β-Al0.75In0.5Ga0.75O3/β-In0.25Ga1.75O3 on β-Al1.25In0.5Ga0.25O3(−201) by an ML model of a dielectric-dependent hybrid+SOC (remark: this method failed a lab check) => VBO (β-Al0.75In0.5Ga0.75O3 relative to β-In0.25Ga1.75O3) 0.14 eV
β-Al0.75In0.5Ga0.75O3/β-Al1.5Ga0.5O3 on β-Al0.75In0.25GaO3(−201) by an ML model of a dielectric-dependent hybrid+SOC (remark: this method failed a lab check) => VBO (β-Al0.75In0.5Ga0.75O3 relative to β-Al1.5Ga0.5O3) 0.68 eV
NaSbO3–LaAl0.5Lu0.5O3 heterointerface on YInO3(001) by an ML model of a dielectric-dependent hybrid+SOC (remark: this method failed a lab check) => VBO (NaSbO3 relative to LaAl0.5Lu0.5O3) -0.80 eV
KTaO3/Ca0.5Pb0.5ZrO3 on SrHfO3(001) by an ML model of a dielectric-dependent hybrid+SOC (remark: this method failed a lab check) => VBO (KTaO3 relative to Ca0.5Pb0.5ZrO3) -0.86 eV
Na0.5Ag0.5TaO3–Ba0.5Pb0.5SnO3 heterointerface on K0.5Na0.5Ta0.75Nb0.25O3(001) by an ML model of a dielectric-dependent hybrid+SOC (remark: this method failed a lab check) => VBO (Na0.5Ag0.5TaO3 relative to Ba0.5Pb0.5SnO3) 0.20 eV
PbSnO3/BaZrO3 on Ba0.5Pb0.5Zr0.5Ti0.5O3(001) by an ML model of a dielectric-dependent hybrid+SOC (remark: this method failed a lab check) => VBO (PbSnO3 relative to BaZrO3) 0.76 eV
β-Al0.25In0.5Ga1.25O3–β-(In0.125Ga0.875)2O3 heterointerface on β-Ga2O3(−201) by an ML model of a dielectric-dependent hybrid+SOC (remark: this method failed a lab check) => VBO (β-Al0.25In0.5Ga1.25O3 relative to β-In0.25Ga1.75O3) 0.23 eV
PbSn0.25Ti0.75O3–LaAlO3 heterointerface on LaAl0.75Sc0.25O3(001) by an ML model of a dielectric-dependent hybrid+SOC (remark: this method failed a lab check) => VBO (PbSn0.25Ti0.75O3 relative to LaAlO3) 1.15 eV
BaZr0.75Hf0.25O3/NaTaO3 on SrZr0.75Hf0.25O3(001) by an ML model of a dielectric-dependent hybrid+SOC (remark: this method failed a lab check) => VBO (BaZr0.75Hf0.25O3 relative to NaTaO3) -0.42 eV
β-(In0.25Ga0.75)2O3–β-Al0.75In0.25GaO3 heterointerface on β-Ga2O3(010) by an ML model of a dielectric-dependent hybrid+SOC (remark: this method failed a lab check) => VBO (β-In0.5Ga1.5O3 relative to β-Al0.75In0.25GaO3) 0.02 eV
PbTiO3–KNbO3 heterointerface on Sr0.5Pb0.5TiO3(001) by an ML model of a dielectric-dependent hybrid+SOC (remark: this method failed a lab check) => VBO (PbTiO3 relative to KNbO3) 1.07 eV
BiLuO3/LaScO3 on SrHfO3(001) by an ML model of a dielectric-dependent hybrid+SOC (remark: this method failed a lab check) => VBO (BiLuO3 relative to LaScO3) 0.96 eV
β-(Al0.75In0.25)2O3–β-Al0.5In0.25Ga1.25O3 heterointerface on β-Al1.25In0.5Ga0.25O3(−201) by an ML model of a dielectric-dependent hybrid+SOC (remark: this method failed a lab check) => VBO (β-Al1.5In0.5O3 relative to β-Al0.5In0.25Ga1.25O3) -0.24 eV
LaLuO3–KTaO3 heterointerface on SrZr0.75Ti0.25O3(001) by an ML model of a dielectric-dependent hybrid+SOC (remark: this method failed a lab check) => VBO (LaLuO3 relative to KTaO3) 0.29 eV
BiGaO3/KNbO3 on AgNbO3(001) by an ML model of a dielectric-dependent hybrid+SOC (remark: this method failed a lab check) => VBO (BiGaO3 relative to KNbO3) 0.79 eV
Sr0.5Ca0.5TiO3–PbHf0.75Ti0.25O3 heterointerface on AgTa0.25Sb0.75O3(001) by an ML model of a dielectric-dependent hybrid+SOC (remark: this method failed a lab check) => VBO (Sr0.5Ca0.5TiO3 relative to PbHf0.75Ti0.25O3) -0.87 eV
LaScO3/PbGeO3 on SrTiO3(001) by an ML model of a dielectric-dependent hybrid+SOC (remark: this method failed a lab check) => VBO (LaScO3 relative to PbGeO3) -0.69 eV
BaSnO3–LaGa0.5Sc0.5O3 heterointerface on K0.5Ag0.5NbO3(001) by an ML model of a dielectric-dependent hybrid+SOC (remark: this method failed a lab check) => VBO (BaSnO3 relative to LaGa0.5Sc0.5O3) -0.69 eV
SrSnO3–LaLuO3 heterointerface on SrTiO3(001) by an ML model of a dielectric-dependent hybrid+SOC (remark: this method failed a lab check) => VBO (SrSnO3 relative to LaLuO3) -1.31 eV
Sr0.5Pb0.5Zr0.75Sn0.25O3–Ba0.5Sr0.5HfO3 heterointerface on BaSn0.5Ti0.5O3(001) by an ML model of a dielectric-dependent hybrid+SOC (remark: this method failed a lab check) => VBO (Sr0.5Pb0.5Zr0.75Sn0.25O3 relative to Ba0.5Sr0.5HfO3) 1.19 eV
CaSnO3–PbZr0.5Sn0.5O3 heterointerface on PbZr0.75Sn0.25O3(001) by an ML model of a dielectric-dependent hybrid+SOC (remark: this method failed a lab check) => VBO (CaSnO3 relative to PbZr0.5Sn0.5O3) -1.23 eV
β-Al0.75In0.5Ga0.75O3–β-Al0.25In0.25Ga1.5O3 heterointerface on β-Ga2O3(010) by an ML model of a dielectric-dependent hybrid+SOC (remark: this method failed a lab check) => VBO (β-Al0.75In0.5Ga0.75O3 relative to β-Al0.25In0.25Ga1.5O3) 0.03 eV
BaSnO3–SrHf0.5Sn0.5O3 heterointerface on KNbO3(001) by an ML model of a dielectric-dependent hybrid+SOC (remark: this method failed a lab check) => VBO (BaSnO3 relative to SrHf0.5Sn0.5O3) 0.05 eV
SrSnO3–KTaO3 heterointerface on SrTiO3(001) by an ML model of a dielectric-dependent hybrid+SOC (remark: this method failed a lab check) => VBO (SrSnO3 relative to KTaO3) -0.37 eV
LaScO3/Ba0.5Ca0.5HfO3 on GdScO3(001) by an ML model of a dielectric-dependent hybrid+SOC (remark: this method failed a lab check) => VBO (LaScO3 relative to Ba0.5Ca0.5HfO3) 0.59 eV
KNbO3–K0.5Ag0.5TaO3 heterointerface on SrTiO3(001) by an ML model of a dielectric-dependent hybrid+SOC (remark: this method failed a lab check) => VBO (KNbO3 relative to K0.5Ag0.5TaO3) -0.27 eV
LaGaO3–NaSbO3 heterointerface on KNbO3(001) by an ML model of a dielectric-dependent hybrid+SOC (remark: this method failed a lab check) => VBO (LaGaO3 relative to NaSbO3) 0.52 eV
YGaO3/YInO3 on NaTaO3(001) by an ML model of a dielectric-dependent hybrid+SOC (remark: this method failed a lab check) => VBO (YGaO3 relative to YInO3) -0.40 eV
LaScO3–La0.5Y0.5ScO3 heterointerface on GdScO3(001) by an ML model of a dielectric-dependent hybrid+SOC (remark: this method failed a lab check) => VBO (LaScO3 relative to La0.5Y0.5ScO3) 0.01 eV
β-(Al0.25Ga0.75)2O3–β-Al0.5In0.25Ga1.25O3 heterointerface on β-Al1.5Ga0.5O3(−201) by an ML model of a dielectric-dependent hybrid+SOC (remark: this method failed a lab check) => VBO (β-Al0.5Ga1.5O3 relative to β-Al0.5In0.25Ga1.25O3) -0.26 eV
La0.5Y0.5InO3–Ba0.5Ca0.5GeO3 heterointerface on PbSnO3(001) by an ML model of a dielectric-dependent hybrid+SOC (remark: this method failed a lab check) => VBO (La0.5Y0.5InO3 relative to Ba0.5Ca0.5GeO3) 0.02 eV
β-AlGaO3/β-Al1.5Ga0.5O3 on β-Al1.5In0.25Ga0.25O3(001) by an ML model of a dielectric-dependent hybrid+SOC (remark: this method failed a lab check) => VBO (β-AlGaO3 relative to β-Al1.5Ga0.5O3) 0.17 eV